Tm4Si2O7S3 [No. 141]; ML-DFT-r2SCAN (remark: without LO-TO splitting); top zone-centre optical mode: 1037 cm⁻¹
SiPo3O8 [Ia-3]; ML-DFT-HSE06 (remark: without LO-TO splitting); top zone-centre optical mode: 874 cm⁻¹
Mg20BeZn3N16 (magnesium beryllium zinc nitride) [No. 59]; ML-DFT-r2SCAN (remark: without LO-TO splitting); top zone-centre optical mode: 750 cm⁻¹
Ca3NbO6 (calcium niobium oxide) [No. 14]; ML-PBEsol+U (remark: without LO-TO splitting); top zone-centre optical mode: 719 cm⁻¹
Cs3Rh2Cl9 [P63/mmc]; ML-r²SCAN+rVV10 (remark: without LO-TO splitting); top zone-centre optical mode: 340 cm⁻¹
Sn10Pd8O31 (tin palladium oxide) [No. 111]; ML-r²SCAN+U (remark: without LO-TO splitting); top zone-centre optical mode: 712 cm⁻¹
La4TiC2Se2O10 [No. 194]; ML-DFT-r2SCAN (remark: without LO-TO splitting); top zone-centre optical mode: 1613 cm⁻¹
Cs6PbSe4 [P63mc]; ML-HSEsol (remark: without LO-TO splitting); top zone-centre optical mode: 148 cm⁻¹
NaCdF3 (sodium cadmium fluoride) [No. 62]; ML-DFT-r2SCAN (remark: without LO-TO splitting); top zone-centre optical mode: 457 cm⁻¹
GeTe2 [No. 122]; ML-DFT-r2SCAN (remark: without LO-TO splitting); top zone-centre optical mode: 240 cm⁻¹
intermetallic Y4Ni3Sn [No. 25]; ML-DFT-r2SCAN (remark: without LO-TO splitting); top zone-centre optical mode: 200 cm⁻¹
Cr5Si2O12 [P-1]; ML-r²SCAN+U (remark: without LO-TO splitting); top zone-centre optical mode: 991 cm⁻¹
RuSiO4 [Pmma]; ML-DFT-r2SCAN (remark: without LO-TO splitting); top zone-centre optical mode: 978 cm⁻¹
KNi2PS4 [No. 121]; ML-DFT-r2SCAN (remark: without LO-TO splitting); top zone-centre optical mode: 549 cm⁻¹
Sm2MgGeO6 [No. 14]; ML-DFT-HSE06 (remark: without LO-TO splitting); top zone-centre optical mode: 700 cm⁻¹
Pb4Ge3TiO12 [No. 160]; ML-DFT-HSE06 (remark: without LO-TO splitting); top zone-centre optical mode: 816 cm⁻¹
CoRu3O6 (cobalt ruthenium oxide) [No. 5]; ML-DFT-r2SCAN (remark: without LO-TO splitting); top zone-centre optical mode: 652 cm⁻¹
K2Hf3O7 (potassium hafnium oxide) [No. 11]; ML-r²SCANh (remark: without LO-TO splitting); top zone-centre optical mode: 825 cm⁻¹
Ca12Al14O33 (calcium aluminum oxide) [No. 82]; ML-DFT-r2SCAN (remark: without LO-TO splitting); top zone-centre optical mode: 917 cm⁻¹
intermetallic ZrRhBi [No. 216]; ML-DFT-r2SCAN (remark: without LO-TO splitting); top zone-centre optical mode: 190 cm⁻¹
Sr3Hf2PdO9 (strontium hafnium palladium oxide) [No. 164]; ML-DFT-r2SCAN (remark: without LO-TO splitting); top zone-centre optical mode: 853 cm⁻¹
Mg3Sc4O9 [R3]; ML-DFT-r2SCAN (remark: without LO-TO splitting); top zone-centre optical mode: 677 cm⁻¹
Na2Y2O7 (sodium yttrium oxide) [No. 15]; ML-DFT-r2SCAN (remark: without LO-TO splitting); top zone-centre optical mode: 995 cm⁻¹
Ba4TiS6 (barium titanium sulfide) [No. 167]; ML-r²SCAN+rVV10 (remark: without LO-TO splitting); top zone-centre optical mode: 322 cm⁻¹
BaAuAs (barium gold arsenide) [No. 194]; ML-DFT-r2SCAN (remark: without LO-TO splitting); top zone-centre optical mode: 155 cm⁻¹
Ca3Ta2Ir2RhO12 [No. 107]; ML-DFT-r2SCAN (remark: without LO-TO splitting); top zone-centre optical mode: 808 cm⁻¹
Ca3Ru2Cr3O12 [P3]; ML-PBEsol+U (remark: without LO-TO splitting); top zone-centre optical mode: 706 cm⁻¹
MgNi4SnSe3S3 [P21]; ML-DFT-r2SCAN (remark: without LO-TO splitting); top zone-centre optical mode: 355 cm⁻¹
Pr3WO6(BO3) [No. 173]; ML-DFT-r2SCAN (remark: without LO-TO splitting); top zone-centre optical mode: 1328 cm⁻¹
CsRbAl2Te4 [Pm]; ML-r²SCAN+rVV10 (remark: without LO-TO splitting); top zone-centre optical mode: 387 cm⁻¹
FeSc2Se4 (iron scandium selenide) [No. 12]; ML-DFT-r2SCAN (remark: without LO-TO splitting); top zone-centre optical mode: 279 cm⁻¹
BaSi2O5 [No. 64]; ML-r²SCANh (remark: without LO-TO splitting); top zone-centre optical mode: 1085 cm⁻¹